Within an ML model of a learned potential, amorphous Se95Sr5 oxynitride with 18% N is found to have a density ρ of 3.82 g/cm3.

Within ML-r2SCAN+rVV10, Eu2CsI5 (Cmmm, no. 65) (remark: without LO-TO splitting) is found to have a highest-frequency Γ mode without LO–TO splitting of 127 cm^-1.

Within ML-DFT (r2SCAN), the (11-1) surface of AlAgTeSe (Cc, no. 9) is found to have a γ_surf of 0.36 J m-2.

amorphous Ga0.56P0.44O1.94 was studied in ML-r2SCAN+rVV10 (remark: a learned potential made the glass), where its density ρ equals 3.55 g/cm3.